crystal, method, remark, predicted Tauc gap [eV]
melt-quenched amorphous (SnO2)0.66(CaO)0.34, ML-r²SCAN with HSE06's shift, a learned potential made the glass; this method failed a lab check, 2.91
melt-quenched amorphous (Al2O3)0.527(TiO2)0.382(HfO2)0.092, ML-r²SCAN with HSE06's shift, a learned potential made the glass; this method failed a lab check, 4.36
amorphous Si38B30Sc26Al6 oxide, ML-r²SCAN with HSE06's shift, a learned potential made the glass; this method failed a lab check, 6.19
melt-quenched amorphous Si0.75Ti0.2P0.05O0.771N0.836, ML-r²SCAN with HSE06's shift, a learned potential made the glass; this method failed a lab check, 3.45
melt-quenched amorphous (ZrO2)0.75(SiO2)0.25, ML-r²SCAN with HSE06's shift, a learned potential made the glass; this method failed a lab check, 5.28
melt-quenched amorphous Si0.78Mg0.22O0.927N0.568, ML-r²SCAN with HSE06's shift, a learned potential made the glass; this method failed a lab check, 5.32
melt-quenched amorphous Si0.54Ca0.24Al0.22O0.436N0.809, ML-r²SCAN with HSE06's shift, a learned potential made the glass; this method failed a lab check, 4.68
melt-quenched amorphous (SiO2)0.621(CaO)0.23(Ta2O5)0.098(B2O3)0.052, ML-r²SCAN with HSE06's shift, a learned potential made the glass; this method failed a lab check, 5.45
melt-quenched amorphous Sn17In6Ga5Se72, ML-r²SCAN with HSE06's shift, a learned potential made the glass; this method failed a lab check, 1.11
melt-quenched amorphous (SiO2)0.75(P2O5)0.136(HfO2)0.114, ML-r²SCAN with HSE06's shift, a learned potential made the glass; this method failed a lab check, 6.75
melt-quenched amorphous Al0.55Mg0.19P0.16Si0.1O1.474N0.094, ML-r²SCAN with HSE06's shift, a learned potential made the glass; this method failed a lab check, 5.71
melt-quenched amorphous (GeO2)0.489(TeO2)0.4(Al2O3)0.111, ML-r²SCAN with HSE06's shift, a learned potential made the glass; this method failed a lab check, 4.14
amorphous Hf84Ta9Lu7 oxynitride with 22% N, ML-r²SCAN with HSE06's shift, a learned potential made the glass; this method failed a lab check, 3.79
amorphous Zn63W22Ge15 oxide, ML-r²SCAN with HSE06's shift, a learned potential made the glass; this method failed a lab check, 3.91
melt-quenched amorphous Ge6Te5Se14S75, ML-r²SCAN with HSE06's shift, a learned potential made the glass; this method failed a lab check, 1.93
melt-quenched amorphous Ge10Te17S73, ML-r²SCAN with HSE06's shift, a learned potential made the glass; this method failed a lab check, 1.56
melt-quenched amorphous (TiO2)0.817(La2O3)0.183, ML-r²SCAN with HSE06's shift, a learned potential made the glass; this method failed a lab check, 4.29
melt-quenched amorphous In0.58B0.42O0.689N0.541, ML-r²SCAN with HSE06's shift, a learned potential made the glass; this method failed a lab check, 2.48
melt-quenched amorphous (HfO2)0.98(Nb2O5)0.02, ML-r²SCAN with HSE06's shift, a learned potential made the glass; this method failed a lab check, 4.79
amorphous Si73Al15Fe12 oxide, ML-r²SCAN with HSE06's shift, a learned potential made the glass; this method failed a lab check, 5.01
melt-quenched amorphous Si0.51Al0.34Y0.1B0.05O0.587N0.778, ML-r²SCAN with HSE06's shift, a learned potential made the glass; this method failed a lab check, 4.67
melt-quenched amorphous (HfO2)0.85(SrO)0.15, ML-r²SCAN with HSE06's shift, a learned potential made the glass; this method failed a lab check, 5.53
melt-quenched amorphous Hf0.44Y0.29Ge0.27O1.565N0.193, ML-r²SCAN with HSE06's shift, a learned potential made the glass; this method failed a lab check, 4.36
amorphous Hf77Pd12Al11 oxynitride with 50% N, ML-r²SCAN with HSE06's shift, a learned potential made the glass; this method failed a lab check, 3.05